Estimates, from a fitted model

# ML-estimated band gap [eV]; ML-estimated formation enthalpy [eV/atom]; ML-estimated thermal expansion coefficient α [10⁻⁶/K]; ML-estimated highest phonon frequency [wavenumbers]
DyV2CrBi2O11: 1.86, -2.3, 7.6, 908
Ba2CoSi2S6O: 2.71, -1.7, 11.4, 781
Fe0.02Cr0.98AgO2: 2.64, -1.6, 6.4, 658
RbK2P: 1.12, -0.38, 39.0, 158
Na5ReN4: 2.34, -0.39, 26.5, 927
Si0.63Ge0.37: 1.03, -0.05, 3.7, 481
Ce3Re2Se8Cl: 0.80, -1.4, 13.1, 291
CsTiS2: 1.41, -1.6, 20.4, 413
BaPd2(PO5)2: 1.86, -1.9, 10.6, 1044
Eu2ZnGe2S5.4Te0.6O: 2.17, -1.4, 10.3, 600
LaMnPSe: 0.97, -1.5, 13.0, 301
Y1.95Au0.05O3: 4.69, -3.9, 8.2, 623
AgTe3.6Se0.4Au: 0.20, -0.07, 15.7, 172
Cs4InAs3Se7: 1.78, -0.8, 26.5, 290
CoPr2O4 (Fd-3m, No. 227): 2.70, -3.0, 11.9, 631
BaTm2S4: 2.87, -2.4, 11.4, 318